C₁₀H₁₂GaN₆O₂PtS₄ (P1̄)
functional: ML-HSE06
electronic permittivity: 3.5